ML estimates for possibly hypothetical materials (not calculations)

With ML-r2SCAN with HSE06 band edges, we obtain for the AlN(10$\bar{1}$0)–TiNi$_2$Ga interface (remark: this method failed a lab check) an electron barrier of 2.59 eV. With ML-DFT-r2SCAN, we obtain for the (331) surface plane of Y-Pt-Ag-Bi compound Y$_8$Pt$_7$AgBi$_8$ (F$\bar{4}$3m) a surface energy of 1.08 J/m².